Values estimated by a neural network for known or invented materials (not simulated directly).

Hf0.55Na0.35Te0.1O1.475 glass was studied in ML-r2SCAN+rVV10 (remark: a learned potential made the glass), where its E_form equals -3.06 eV atom⁻¹.
Within ML-DFT-r2SCAN, Gd25Sc3O48 (R-3) is found to have a formation energy of -3.44 eV atom⁻¹.
Hf4Rh7Ge6 (Im-3m) was studied in ML-DFT-r2SCAN, where its electrical resistivity at 300 K equals 78 μΩ cm.
the Ga0.5Al0.5As/In0.0625Al0.9375As0.5P0.5 heterojunction, coherently strained to (110)-oriented GaAs was studied in ML-HSE06+SOC (remark: this method failed a lab check), where its conduction band lineup (In0.0625Al0.9375As0.5P0.5 measured from Al0.5Ga0.5As) equals -0.36 eV.
Within ML-r2SCAN+rVV10, 1L WS2 in contact with Ru(11-20) is found to have an unrelaxed work of adhesion of 1.78 J m-2.
amorphous La90Ni10 oxynitride with 66% N was studied in ML-r2SCAN+rVV10 (remark: a learned potential made the glass), where its E_form equals -2.05 eV atom⁻¹.
Within ML-r2SCAN+rVV10, the Ir(001)–V-terminated V2AlC(0001) interface (remark: this method failed a lab check) is found to have a work of interfacial separation per unit area of 6.59 J m-2.
Within ML-r2SCAN+rVV10 with HSE06 band edges, the TcP3(100)/PbF4(001) interface is found to have a valence band lineup (TcP3 measured from PbF4) of 3.00 eV.
Se on Sb's site in Bi3SbO7 (P-1) was studied in ML-r2SCAN with HSE06 band edges (remark: further charges may be stable), where its (+/0) CTL above the VBM equals 1.54 eV.
Within ML-r2SCAN+D3, amorphous Te38S26Si36 (remark: a learned potential made the glass) is found to have an E_form of -0.21 eV atom⁻¹.
the AlAs(110)/cubic C(100) interface was studied in ML-r2SCAN+rVV10 with HSE06 band edges, where its valence band lineup (AlAs measured from C) equals -0.28 eV.
the C49-TiSi2/ZnO(10-10) metal-semiconductor junction was studied in ML-DFT-r2SCAN, where its γ_int equals -0.56 J m-2.
orthorhombic RbYCoSe3 (Cmcm, #63) was studied in ML-DFT-HSE06, where its high-frequency dielectric constant equals 5.30.
monoclinic Ba4Sr2Co3P6(20-1) surface (C2/m, #12) was studied in ML-r2SCAN+rVV10, where its E_surf equals 0.64 J m-2.
Within ML-r2SCANh, tetragonal BaSr3Zr4O12 (P4/mmm, #123) (remark: without LO-TO splitting) is found to have a maximum zone-center phonon frequency (no LO-TO splitting) of 816 cm^-1.
B2 SmZn was studied in ML-DFT-r2SCAN, where its electrical resistivity at 300 K equals 56 μΩ cm.